1. Y₄MgPb₃O₁₃ in No. 173, at T = 300 K: ML-DFT (r2SCAN) frequency ω at which the normalized cumulative κ_L reaches 50% 42.4 cm-1
2. HfNiPdMg in No. 99: ML-DFT (r2SCAN) figure of merit ρ_0λ 9.9 ×10⁻¹⁶ Ω m²